Surrogate-model predictions

Compound & Space group & System & Theory & Result \\
\hline
4H-SiC & P63mc & single As atom replacing C adjacent to As on the Si sublattice & ML-estimated HSE06 & binding energy evaluated at the valence band's top -0.53 eV \\
silicon & - & interstitial H next to interstitial Si & ML-predicted HSE06 & neutral binding energy 2.33 eV \\
β-Ga2O3 & C2/m & substitutional zirconium on the gallium sublattice paired with an extra, interstitial iron atom & ML-predicted HSE06 & defect-pair binding energy for Zr_Ga(+1) + Fe_i(0) → Zr_Ga–Fe_i(+1) 0.11 eV \\
polar orthorhombic HfO2 & - & one Ti atom in place of a host Hf atom as a nearest neighbour of Ca at a site normally held by Hf & ML-estimated HSE06 & binding energy (positive if they attract) (Ca_Hf(-2) + Ti_Hf(-1) → Ca_Hf–Ti_Hf(-3)) -0.21 eV \\
orthorhombic Si2N2O & - & vacancy of Si next to interstitial Cu & estimated HSE06 & binding energy at E_F = mid-gap 4.39 eV \\
hafnon, HfSiO4 & - & complex of sodium on the silicon site and a P_Si substitution & ML-estimated HSE06 & binding energy (positive if they attract) (Na_Si(+1) + P_Si(+1) → Na_Si–P_Si(+2)) 0.11 eV \\
m-ZrO2 & - & Ni-on-Zr substitution immediately neighbouring Sc on the Zr sublattice & estimated HSE06 & energy gain upon Ni_Zr(0) + Sc_Zr(-1) → Ni_Zr–Sc_Zr(-1) 0.17 eV \\
HfZrO4 & Pc & first-neighbour pair formed by Ta at a site normally held by Hf and the Mn-on-Zr substitution, an ordered alloy & ML-estimated HSE06 & binding energy (positive if they attract) (Mn_Zr(-3) + Ta_Hf(-3) → Mn_Zr–Ta_Hf(-6)) -0.8 eV \\
2H-MoS2 & P63/mmc & interstitial Co atom and one Ta atom in place of a host Mo atom side by side & ML-predicted HSE06 & reaction energy gain for Ta_Mo(-1) + Co_i(+1) → Ta_Mo–Co_i(0) 0.51 eV \\
2H-WS2 & P63/mmc & first-neighbour pair formed by the Li_W substitutional defect and Sn occupying one W site & ML-estimated HSE06 & binding energy (positive if they attract) (Fermi level at mid-gap) 0.23 eV \\
InGaZnO4 & P2/m & Si on Ga's site next to interstitial O, an ordered alloy & ML-HSE06 & binding energy for E_F pinned at the valence band's top -0.44 eV \\
rock-salt MgO & - & complex of Ba replacing a Mg atom and a vacancy on the Mg site & ML-HSE06 & pair binding energy (Ba_Mg(0) + v_Mg(-2) → Ba_Mg–v_Mg(-2)) 0.7 eV \\